Machine-learning estimates, not calculations

SnTe(111) covered by GaAs(111)B; estimated r²SCAN+rVV10; work of separation: 0.84 J/m²
RuP2(010) covered by K3AuO(110); estimated r²SCAN+rVV10; work of separation: 0.59 J/m²
CuAlSe2(110) covered by Ga2Te5(101); estimated r²SCAN+rVV10; work of separation: 0.79 J/m²
P3121 BeF2(10-11) on F-43m ZnSe(110); estimated r²SCAN+rVV10; work of separation: 0.29 J/m²
Fm-3m Mg2Sn(111) on C2/c CaGa4O7(100); estimated r²SCAN+rVV10; work of separation: 1.62 J/m²
GdScO3(001) covered by MoP(10-10); estimated r²SCAN+rVV10 (remark: this method failed a lab check: work of separation); work of separation: 1.39 J/m²
Bi2O2Te(103) covered by ZnSe2(110); estimated r²SCAN+rVV10; work of separation: 0.53 J/m²
AgCuS(001) covered by As(0001); estimated r²SCAN+rVV10 (remark: this method failed a lab check: work of separation); work of separation: 0.74 J/m²
RbLaO2(0001) covered by RuTe2(110); estimated r²SCAN+rVV10; work of separation: 0.4 J/m²
I4/mmm NbPd3(001) on Pm-3m TmIn3(100); estimated r²SCAN+rVV10; work of separation: 3.41 J/m²
Fm-3m TbAs(100) on P4/mmm CuAu(101); estimated r²SCAN+rVV10; work of separation: 1.67 J/m²
RbN3(001) covered by Co2Al9(001); estimated r²SCAN+rVV10 (remark: this method failed a lab check: work of separation); work of separation: 0.92 J/m²
Pnma PtGe(001) on Fm-3m HfN(100); estimated r²SCAN+rVV10; work of separation: 2.11 J/m²
MoSi2(001) covered by Nb3Al2C(100); estimated r²SCAN+rVV10; work of separation: 3.62 J/m²
Sr3SnO(100) covered by Ti3Se4(10-10); estimated r²SCAN+rVV10; work of separation: 1.34 J/m²
Cmcm CaSO4(100) on R-3m B6P(0001); estimated r²SCAN+rVV10; work of separation: 0.88 J/m²